{"compound": "a-ZrO2–Ba3Ir interface, with 4.5 interfacial O atoms per nm²", "method": "ML-r2SCAN", "remark": "a learned potential made the glass", "work of adhesion Wad for rigid separation [J m-2]": 2.84}
{"compound": "a-HfO2–largely disordered Y3Ru interface, with 4.5 interfacial O atoms per nm²", "method": "ML-r2SCAN", "remark": "a learned potential made the glass", "work of adhesion Wad for rigid separation [J m-2]": 3.94}
{"compound": "crystalline TaTiN2 on amorphous HfSiO4", "method": "ML-r2SCAN", "remark": "a learned potential made the glass", "work of adhesion Wad for rigid separation [J m-2]": 0.61}
{"compound": "a-Al2O3–PtV interface", "method": "ML-r2SCAN", "remark": "a learned potential made the glass", "work of adhesion Wad for rigid separation [J m-2]": 2.11}
{"compound": "a-Al2O3–CdNi interface", "method": "ML-r2SCAN", "remark": "a learned potential made the glass", "work of adhesion Wad for rigid separation [J m-2]": 0.61}
{"compound": "a-ZrO2–zirconium interface, with 7 interfacial O atoms per nm²", "method": "ML-r2SCAN", "remark": "a learned potential made the glass", "work of adhesion Wad for rigid separation [J m-2]": 3.34}
{"compound": "W3Cu on amorphous HfO2", "method": "ML-r2SCAN", "remark": "a learned potential made the glass", "work of adhesion Wad for rigid separation [J m-2]": 2.38}
{"compound": "CrRh on amorphous Al2O3", "method": "ML-r2SCAN", "remark": "a learned potential made the glass", "work of adhesion Wad for rigid separation [J m-2]": 1.83}
{"compound": "Pt3Bi on amorphous HfSiO4", "method": "ML-r2SCAN", "remark": "a learned potential made the glass", "work of adhesion Wad for rigid separation [J m-2]": 0.32}
{"compound": "a-HfO2–crystalline TaTi interface, with 7 interfacial O atoms per nm²", "method": "ML-r2SCAN", "remark": "a learned potential made the glass", "work of adhesion Wad for rigid separation [J m-2]": 3.05}
{"compound": "a-ZrO2–largely disordered AuCd interface, with 7 interfacial O atoms per nm²", "method": "ML-r2SCAN", "remark": "a learned potential made the glass", "work of adhesion Wad for rigid separation [J m-2]": 3.41}
{"compound": "Ni3Bi on amorphous ZrO2", "method": "ML-r2SCAN", "remark": "a learned potential made the glass", "work of adhesion Wad for rigid separation [J m-2]": 0.30}
{"compound": "a-ZrO2–rhenium monosilicide interface", "method": "ML-r2SCAN", "remark": "a learned potential made the glass", "work of adhesion Wad for rigid separation [J m-2]": 1.80}
{"compound": "a-Al2O3–Ta3Lu interface, with 4.5 interfacial O atoms per nm²", "method": "ML-r2SCAN", "remark": "a learned potential made the glass", "work of adhesion Wad for rigid separation [J m-2]": 3.05}
{"compound": "a-HfO2–crystalline calcium monocarbide interface, with 4.5 interfacial O atoms per nm²", "method": "ML-r2SCAN", "remark": "a learned potential made the glass", "work of adhesion Wad for rigid separation [J m-2]": 3.10}
{"compound": "Ta3Ru on amorphous SiO2", "method": "ML-r2SCAN", "remark": "a learned potential made the glass", "work of adhesion Wad for rigid separation [J m-2]": 2.25}
{"compound": "crystalline Pt3HfN4 on amorphous Al2O3", "method": "ML-r2SCAN", "remark": "a learned potential made the glass", "work of adhesion Wad for rigid separation [J m-2]": 1.45}
{"compound": "a-Al2O3–Sr3Mo interface", "method": "ML-r2SCAN", "remark": "a learned potential made the glass", "work of adhesion Wad for rigid separation [J m-2]": 2.56}
{"compound": "Zn3Os on amorphous HfSiO4", "method": "ML-r2SCAN", "remark": "a learned potential made the glass", "work of adhesion Wad for rigid separation [J m-2]": 0.70}
{"compound": "a-HfO2–crystalline Ti3NiN4 interface", "method": "ML-r2SCAN", "remark": "a learned potential made the glass", "work of adhesion Wad for rigid separation [J m-2]": 1.77}
{"compound": "a-ZrO2–SbSc interface", "method": "ML-r2SCAN", "remark": "a learned potential made the glass", "work of adhesion Wad for rigid separation [J m-2]": 2.09}
{"compound": "Ir3Y on amorphous ZrO2", "method": "ML-r2SCAN", "remark": "a learned potential made the glass", "work of adhesion Wad for rigid separation [J m-2]": 3.19}
{"compound": "a-ZrO2–Ir3Y interface, with 2 interfacial O atoms per nm²", "method": "ML-r2SCAN", "remark": "a learned potential made the glass", "work of adhesion Wad for rigid separation [J m-2]": 3.62}
{"compound": "AuNb on amorphous ZrO2", "method": "ML-r2SCAN", "remark": "a learned potential made the glass", "work of adhesion Wad for rigid separation [J m-2]": 1.60}